Estimated by a model fitted to DFT

2H-WSe2, nearest-neighbour pair of Re at a site normally held by W and the Nb_W substitutional defect by surrogate HSE06 -> neutral complex dissociation energy 1.45 eV